Surrogate-model predictions for real and hypothetical materials.

ML-r2SCAN+rVV10 run on Al (111)/Bi2O3 (−101) (bismite type) interface (remark: this method failed a lab check) finished: work of separation = 1.0 J/m²
ML-r2SCAN+rVV10 run on Os (0001)/NbN (001) (rock salt type) interface (remark: this method failed a lab check) finished: work of separation = 3.5 J/m²
ML-r2SCAN+rVV10 run on K (110)/Si2N2O (010) (sinoite type) interface (remark: this method failed a lab check) finished: work of separation = 1.2 J/m²
ML-r2SCAN+rVV10 run on CuZn (110)/KCl (001) (rock salt type) interface (remark: this method failed a lab check) finished: work of separation = 0.3 J/m²
ML-r2SCAN+rVV10 run on TiN (001)/Nb2O5 (110) (B-type pentoxide type) interface (remark: this method failed a lab check) finished: work of separation = 1.4 J/m²
ML-r2SCAN+rVV10 run on Na (110)/BeO (10−10) (wurtzite type) interface (remark: this method failed a lab check) finished: work of separation = 0.3 J/m²
ML-r2SCAN+rVV10 run on Bi (0001)/OsB2 (210) (ruthenium diboride type) interface (remark: this method failed a lab check) finished: work of separation = 1.2 J/m²
ML-r2SCAN+rVV10 run on CuAu(101) on C-ended Ti3AlC(001) (antiperovskite structure) (remark: this method failed a lab check) finished: work of separation = 2.9 J/m²
ML-r2SCAN+rVV10 run on Bi (0001)/MoN (0001) (δ-MoN type) interface (remark: this method failed a lab check) finished: work of separation = 0.9 J/m²
ML-r2SCAN+rVV10 run on Cu (001)/Ta2Si (112) (CuAl2 type) interface (remark: this method failed a lab check) finished: work of separation = 3.7 J/m²
ML-r2SCAN+rVV10 run on RuAl (110)/Ca-ended CaZrO3 (010) (orthorhombic perovskite type) interface (remark: this method failed a lab check) finished: work of separation = 1.2 J/m²
ML-r2SCAN+rVV10 run on Sb (0001)/ZrO2 (100) (polar orthorhombic hafnia structure) interface (remark: this method failed a lab check) finished: work of separation = 0.4 J/m²